Formula; Space group; Case; Theory; Formation energy [eV]
InAl3N4; P-43m; neutral N vacancy, N-rich; ML-r²SCAN; 4.28
Sr2CaO3; P-3m1; V(O)^{×} defect, O-rich; ML-r²SCAN; 6.92
Al9Cr3Co4O24; R-3; V(O)^{×} defect, O-rich; ML-r²SCAN; 5.15
ordered Mg0.5Zn0.5O; R-3m; V(Zn)^{×} defect, Zn-rich; ML-r²SCAN; 5.71
hafnium monosilicide; Pnma; V(Si)^{×} defect, Si-rich; ML-r²SCAN; 2.83
Ca3FeN3; P6_3/m; V(N)^{×} defect, N-rich; ML-r²SCAN; 2.28
Zn3MoAs4; Pmn21; neutral Zn vacancy, Zn-rich; ML-r²SCAN; 1.73
TaNi6Si4; R-3; V(Ni)^{×} defect, Ni-rich; ML-r²SCAN; 1.08
La6YO6N3; Cmcm; V(La)^{×} defect, La-rich; ML-r²SCAN; 7.66
FePd5As; P4/mmm; neutral As vacancy, As-rich; ML-r²SCAN; 2.86
Ac7La14Bi3As8N16; P-1; V(Bi)^{×} defect, Bi-rich; ML-r²SCAN; 1.42
Hf3TiO2(AsO4)4; Cm; V(O)^{×} defect, O-rich; ML-r²SCAN; 2.01
Zr3Se5; P-62m; neutral Se vacancy, Se-rich; ML-r²SCAN+rVV10; 3.71
Ir5Ge3; R-3m; V(Ir)^{×} defect, Ir-rich; ML-r²SCAN; 0.18
B4SnO8; C2/m; neutral O vacancy, O-rich; ML-HSE; 4.47
PbMo4Re2Se8; P-1; neutral Se vacancy, Se-rich; ML-r²SCAN; 2.95
δ-niobium(III) nitride; -; V(N)^{×} defect, N-rich; ML-r²SCAN; 1.19
Zr6Ti2V3Ru; P6_3/mmc; v(V)^{×} defect, V-rich; ML-r²SCAN; 1.77
K3ErSe3; P21/m; neutral Se vacancy, Se-rich; ML-r²SCAN; 4.73
Ca2Ga4Si5O18; Cccm; neutral O vacancy, O-rich; ML-r²SCAN; 4.67
NbCuGeSi; P4/nmm; V(Si)^{×} defect, Si-rich; ML-r²SCAN; 2.05
Ba4Sn2Te5Se3; P1; V(Te)^{×} defect, Te-rich; ML-r²SCAN+rVV10; 0.97
double perovskite lanthanum zinc titanate; -; V(Zn)^{×} defect, Zn-rich; ML-r²SCAN; 5.37
Np3Al3InPO16; Amm2; neutral Al vacancy, Al-rich; ML-r²SCAN; 11.06